## a-PbInGaGe (atomic ratio Pb:In:Ga:Ge = 45:17:17:21)
ML-DFT (r2SCAN) results
remark: a learned potential made the glass
static dielectric constant: 27.8

## non-crystalline Zr–Hf–La–O–N (32.6 at.% Zr, 3.9 at.% Hf, 2.3 at.% La, 30.6 at.% O and 30.6 at.% N)
ML-DFT (r2SCAN) results
remark: a learned potential made the glass
static dielectric constant: 29.2